Estimated by a model fitted to DFT

ML-HSE06 run on hexagonal BN, Al substituting for B paired with a P atom occupying a B site finished: neutral-state association energy = 0.7 eV
estimated HSE06 run on diamond, substitutional As on the C sublattice paired with an extra, interstitial N atom finished: binding energy for As_C(+1) + N_i(+1) → As_C–N_i(+2) = -0.88 eV